Estimated by a model fitted to DFT

ML-estimated r2SCAN+rVV10 gives Fd-3m MgAl2O4(110) covered by Pnma SrRuO3(100) (remark: this method failed a lab check: work of separation) a work of separation W_sep of 2.9 J m-2.
ML-estimated r2SCAN+rVV10 gives Fm-3m CdF2(111) covered by Pm-3m Pd3Sn(100) (remark: this method failed a lab check: work of separation) a work of separation W_sep of 0.7 J m-2.
ML-estimated r2SCAN+rVV10 gives I4/mmm MoSi2(110) covered by I4/mmm Gd2BiO2(001) a work of separation W_sep of 2.7 J m-2.
ML-estimated r2SCAN+rVV10 gives I41md NbAs(001) covered by Fm-3m NdSb(100) a work of separation W_sep of 2.4 J m-2.
ML-estimated r2SCAN+rVV10 gives P4/nmm NdOCl(001) covered by Pm-3m HfRu(110) (remark: this method failed a lab check: work of separation) a work of separation W_sep of 0.7 J m-2.
ML-estimated r2SCAN+rVV10 predicts that Hf(0001) bonded to rock salt-type TaC(001) (remark: this method has passed no lab check, and failed one on pairs that react) has a work of separation W_sep of 3.6 J m-2.
ML-estimated r2SCAN+rVV10 gives Fd-3m Si(100) covered by Pm-3m TiTc(111) (remark: this method failed a lab check: work of separation) a work of separation W_sep of 4.9 J m-2.
ML-estimated r2SCAN+rVV10 predicts that Fm-3m SrF2(110) on Fd-3m CoCr2O4(110) has a work of separation W_sep of 1 J m-2.
ML-estimated r2SCAN+rVV10 gives P63/mmc AuSn(0001) covered by Pmmn TaNi3(001) a work of separation W_sep of 3 J m-2.
ML-estimated r2SCAN+rVV10 predicts that Pnma BaBr2(101) covered by I41/amd YVO4(110) has a work of separation W_sep of 0.6 J m-2.
ML-estimated r2SCAN+rVV10 predicts that Fm-3m Ba2MgWO6(110) on F-43m LiAlGe(110) has a work of separation W_sep of 1.1 J m-2.
ML-estimated r2SCAN+rVV10 gives P6/mmm ZrB2(11-20) covered by P-6m2 TaN(10-10) a work of separation W_sep of 2.6 J m-2.
ML-estimated r2SCAN+rVV10 predicts that P63/mmc Co(10-10) covered by I4/m Ti4O5(101) has a work of separation W_sep of 4.2 J m-2.
ML-estimated r2SCAN+rVV10 gives P63/mmc Os(10-11) on R-3c CaCO3(10-14) (remark: this method failed a lab check: work of separation) a work of separation W_sep of 0.9 J m-2.
ML-estimated r2SCAN+rVV10 predicts that P63/mcm Hf5Al3N(10-10) on P-4m2 InGaP2(112) [zincblende (110)] (remark: this method failed a lab check: work of separation) has a work of separation W_sep of 2.3 J m-2.
ML-estimated r2SCAN+rVV10 gives Ibam SiSe2(100) on I4/mmm RbAgO(101) a work of separation W_sep of 0.3 J m-2.
ML-estimated r2SCAN+rVV10 gives Fm-3m NaCl(100) covered by P6/mmm NbAu2(10-11) (remark: this method failed a lab check: work of separation) a work of separation W_sep of 0.6 J m-2.
ML-estimated r2SCAN+rVV10 gives P213 PtAl(110) covered by P21/m NbSe3(001) a work of separation W_sep of 1.3 J m-2.
ML-estimated r2SCAN+rVV10 gives P42/mnm MoO2(101) on C2/m TaSb2(20-1) a work of separation W_sep of 1.2 J m-2.
ML-estimated r2SCAN+rVV10 predicts that C2/m TiO(20-1) covered by Im-3m Mo(100) has a work of separation W_sep of 3 J m-2.
ML-estimated r2SCAN+rVV10 predicts that Pnma LaScO3(001) on Cmce KO(110) has a work of separation W_sep of 0.8 J m-2.
ML-estimated r2SCAN+rVV10 predicts that P21/c BaO2H2(001) covered by R-3m RbLuO2(10-14) has a work of separation W_sep of 0.9 J m-2.
ML-estimated r2SCAN+rVV10 predicts that Pm-3n Mo3Ge(110) on P4mm BaTiO3(110) (remark: this method failed a lab check: work of separation) has a work of separation W_sep of 2.1 J m-2.
ML-estimated r2SCAN+rVV10 predicts that Co(0001) bonded to CrB-type TaB(101) (remark: this method has passed no lab check, and failed one on pairs that react) has a work of separation W_sep of 4 J m-2.
ML-estimated r2SCAN+rVV10 predicts that Cmce Ga(001) covered by Pm-3m ScRh3(110) has a work of separation W_sep of 4.2 J m-2.
ML-estimated r2SCAN+rVV10 gives P4mm BaTiO3(110) on P21/m Bi2In4S9(100) a work of separation W_sep of 0.8 J m-2.
ML-estimated r2SCAN+rVV10 predicts that K(110) bonded to C49-type HfSi2(111) (remark: this method has passed no lab check, and failed one on pairs that react) has a work of separation W_sep of 1.1 J m-2.
ML-estimated r2SCAN+rVV10 gives P63/mcm Sc5Si3(0001) on P63/mmc Ti(0001) a work of separation W_sep of 3.7 J m-2.
ML-estimated r2SCAN+rVV10 gives Au(001) bonded to orthorhombic perovskite-type CaZrO3(001) (remark: this method failed a lab check: a work of adhesion's change between two substrates) a work of separation W_sep of 0.9 J m-2.
ML-estimated r2SCAN+rVV10 predicts that Pm-3m HoHg(100) covered by P42/mnm MoO2(001) has a work of separation W_sep of 3.7 J m-2.
ML-estimated r2SCAN+rVV10 gives I4/mcm TiSb2(101) on P63/mmc Ta3AlC2(0001) a work of separation W_sep of 3.4 J m-2.
ML-estimated r2SCAN+rVV10 gives I41/amd Mo2N(101) on Pm-3m VTc(110) a work of separation W_sep of 5.4 J m-2.